Q: What does ML-r2SCAN give for the (100) surface of Pt3Ga2As (Pnma)?
A: The work function φ is 4.78 eV.